## Fm-3m Ar(110) on I-42d CuAlS2(101)
ML-r2SCAN+rVV10 with HSE06 band edges results
valence offset (film less substrate): -5.12 eV

## Ba2CsBiHf4O12 (space group Amm2)
ML-r2SCANh results
static permittivity: 34.0

## CuMg2NBi4 (space group P21/c)
ML-GW (G0W0 from r2SCAN) results
estimated band gap: 0.22 eV

## a-(B2O3)0.433(Al2O3)0.233(SiO2)0.333
ML-r2SCAN meta-GGA results
remark: a learned potential made the glass
static dielectric constant: 4.40